Estimates, from a fitted model

The standard ML-estimated index of refraction of Cd0.45Zn0.55Se is 2.40.